ML estimates for possibly hypothetical materials (not first-principles results):

Compound, Symmetry, Case, Theory, Remark, Result
hexagonal Ba2F10InRh, P-6m2, -, ML-DFT-r2SCAN, -, shear modulus G 28.3 GPa
SrZn3(CS3)4, R32, "S vacancy, in the growth that favours it most", ML-r²SCAN with HSE06 band edges, further charges may be stable, formation energy ΔEf with the Fermi level at the center of the bandgap 2.02 eV
Pt(111)/BeO(10-10) contact, -, -, ML-r²SCAN+rVV10 with HSE06 band edges, this method failed a lab check, ΦBn 5.58 eV
TaGe2 on ZnO(10-10), -, -, ML-r²SCAN with HSE06 band edges, this method failed a lab check, ΦBn -0.12 eV
orthorhombic B4ErV, Pmna, -, ML-DFT-r2SCAN, 4f levels left out, predicted electronic band gap 0.00 eV
monoclinic C4RhSc3 (20-1) surface, C2/m, -, ML-DFT-r2SCAN, -, ΔE_ads(OOH) at the r²SCAN level 1.98 eV
trigonal Br6Cs2Np, P-31m, -, ML-r²SCAN+rVV10, -, effective mass of holes 11.5 m_e
Ge4Se3S, Pmn21, -, ML-r²SCANh, -, predicted electronic band gap 1.29 eV
hexagonal AuGePt, P-62m, -, ML-r²SCAN+rVV10, -, B0 164 GPa
monoclinic AgAl2In5Y2, C2/m, -, ML-DFT-r2SCAN, -, shear modulus G 27.9 GPa
CsAgSiAs2, Cmme, "(111) surface, from the bulk band edges", ML-DFT-HSE06, -, ionization energy 3.81 eV
"Gd2BiO2(101) on Si2N2O(010), lattice match 3", -, -, ML-r²SCAN+rVV10, this method failed a lab check, ideal work of separation 1.99 J/m2
Am6WO12, P43212, -, ML-DFT-r2SCAN, -, heat of formation -3.14 eV/atom
RbCdInBi2, P2/m, -, ML-r²SCAN+rVV10, -, predicted electronic band gap 0.00 eV
α-Bi2Mo3O12, -, H interstitial defect (H_i), "an ML model of the study of a defect (r²SCAN, against HSE06's band edges)", further charges may be stable, defect formation energy at mid-gap under the most favorable growth conditions -0.13 eV
amorphous Al53Ge27Si20 oxide, -, -, ML-r²SCAN+rVV10, a learned potential made the glass, density ρ 3.31 g/cm3
tetragonal CuIn2Se4, I-4, -, ML-DFT-r2SCAN, without LO-TO splitting, highest optical phonon frequency at Γ 217 cm^-1
amorphous B41C34W17H8 at 2.191 g/cm³, -, -, ML-DFT-r2SCAN, a learned potential made the glass, static relative permittivity εr 14.4
amorphous Al45La30Te25 oxide, -, -, ML-r²SCAN+rVV10, a learned potential made the glass, density ρ 4.93 g/cm3
orthorhombic GaHfO3, P212121, -, ML-r²SCAN+U and HSE06, -, low-frequency dielectric constant 20.8
tetragonal AgCu3 (001) surface, I4/mmm, -, ML-DFT-r2SCAN, -, surface formation energy 1.35 J/m2
a-Ti-P-Ge-O (cation ratio Ti:P:Ge = 61:21:18), -, -, ML-r²SCAN with HSE06's shift, a learned potential made the glass; this method failed a lab check, predicted Eg (Tauc) 4.24 eV
In0.3125Al0.6875As0.875Sb0.125/Ga0.9375Al0.0625Sb interface grown on InP(001), -, -, ML-HSE06 + SOC, this method failed a lab check, conduction-band edge of Al0.0625Ga0.9375Sb above that of In0.3125Al0.6875As0.875Sb0.125 0.15 eV
YInO3/YScO3 interface grown on Ba0.5Sr0.5ZrO3(001), -, -, an ML model of a dielectric-dependent hybrid + SOC, this method failed a lab check, conduction-band edge of YScO3 above that of YInO3 1.56 eV
monoclinic CoTe5, P2/m, -, ML-DFT-r2SCAN, -, B0 36.9 GPa
GaSb/Ga0.875In0.125Sb interface grown on In0.25Al0.75As(001), -, -, ML-HSE06 + SOC, this method failed a lab check, valence-band edge of GaSb above that of In0.125Ga0.875Sb -0.06 eV
ZnSnF6, Fm-3m, "(100) surface, from the bulk band edges", ML-DFT-r2SCAN, -, ionization energy 10.59 eV
orthorhombic CaCuLuS2Se, Cmcm, -, ML-DFT-r2SCAN, -, low-frequency dielectric constant 15.3
FeGe on Si(001), -, -, ML-DFT-r2SCAN, -, interface energy 1.55 J/m2
monoclinic Al3Co7Lu (001) surface, C2/m, -, ML-DFT-r2SCAN, -, surface formation energy 2.10 J/m2
AgCuGaF6, C2/c, (201) surface, ML-r²SCAN+U, -, surface formation energy 0.39 J/m2
InAs/Mg0.875Hg0.125Se interface grown on AlAs0.375Sb0.625(001), -, -, ML-HSE06 + SOC, this method failed a lab check, conduction-band edge of Hg0.125Mg0.875Se above that of InAs 0.87 eV